To the reader: each result here is what a machine-learned model estimates the named functional would give, not a calculation or measurement. Some random noise has been added.

In this work, the pairwise binding energy for zinc-blende ZnS containing Cr at a site normally held by Zn and a vacancy on the Zn sublattice as nearest neighbours (remark: all defects neutral) at the ML-predicted HSE06 level is 3.6 eV.
The ML-predicted HSE06 prediction for the pair binding strength (energy by which the neutral pair lies below its separate neutral constituents) of CdTe with one Ta atom in place of a host Cd atom sitting right next to the N interstitial is about 4.1 eV.
This section concerns the nearest-neighbour pair of In on the Te sublattice and one Cd atom in place of a host Te atom in monolayer MoTe2, whose complex binding energy (sum of the two neutral formation energies minus that of the neutral pair) in ML-predicted HSE06 is about 0.9 eV.
Here the pair binding strength (energy by which the neutral pair lies below its separate neutral constituents) for one Co atom in an interstitial position and one Cr atom in place of a host Mo atom in adjacent positions in the bulk 2H-MoS2 lattice is given by ML-predicted HSE06 as 0.95 eV.
System: the Co-on-Ce substitution in the first coordination shell of H at a site normally held by O in fluorite CeO2; functional: ML-predicted HSE06; complex binding energy (sum of the two neutral formation energies minus that of the neutral pair): about 0.4 eV.
The ML-predicted HSE06 prediction for the pair binding energy of interstitial Cl paired with an extra Cu atom between lattice sites at nearest-neighbour distance in SiC (P63mc) (remark: all defects neutral) is about 2.33 eV.
The neutral-pair binding energy (positive when the pair is more stable than its separate neutral parts) obtained with ML-predicted HSE06 for the nearest-neighbour configuration of the Si_N substitutional defect and a single B interstitial in BN (P63/mmc) is about 4.54 eV.
Estimated defect-defect binding energy for one Sb atom in place of a host Zn atom adjacent to Sb substituting for O in wurtzite ZnO (remark: all defects neutral) (ML-predicted HSE06): 1.6 eV.
The short answer is that the ML-predicted HSE06 binding energy (neutral pair relative to its separate neutral parts, positive if bound) for a defect pair in zircon, ZrSiO4 with one Li atom in an interstitial position next to the Zn_i defect is 0.0 eV.
The ML-predicted HSE06 functional places the neutral-pair binding energy for BAs (F-43m) containing Cl substituting for As and a single Au interstitial as nearest neighbours at 2.7 eV.
The association energy (energy released on pairing, with all species neutral) obtained with ML-predicted HSE06 for a single Cu interstitial and one Nb atom in place of a host Zn atom side by side in ZnO is 0.4 eV.
Q: What is the ML-predicted HSE06 pairwise binding energy for the vanadium-on-Sn substitution next to the Cl-on-O substitution in rutile SnO2 (remark: all defects neutral)? A: about 1.25 eV.
The neutral-state binding energy for an extra Co atom between lattice sites and one Si atom in place of a host Y atom in adjacent positions in the Y2O3 (Ia-3) lattice, according to ML-predicted HSE06, is 2.02 eV.
Checked the ML-predicted HSE06 neutral-pair binding energy for Pt at an interstitial site and Cu on the Ga sublattice on neighbouring sites in InGaAs2 (P-4m2) and got 1.3 eV.
Applied to vanadium at an interstitial site next to Mo at a site normally held by Zn in zinc-blende ZnS, ML-predicted HSE06 gives the pair binding energy (neutral charge states, negative if unbound) as about 2.6 eV.
Here the pair stabilization energy (energy saved by combining two neutral defects into a neutral complex) for the 1NN complex of Bi substituting for As with La occupying one Al site in AlAs (F-43m) is given by ML-predicted HSE06 as 0.3 eV.
Density functional theory with ML-predicted HSE06 puts the binding energy (energy released when two neutral defects form a neutral pair) for a complex of the Sr_B substitutional defect and a single Mn atom replacing B at nearest-neighbour separation in BN (P63/mmc) at 1.49 eV.
If ML-predicted HSE06 is used for Ti at a site normally held by C next to Mo at a site normally held by C in C, the resulting neutral-pair binding energy is 1.6 eV.
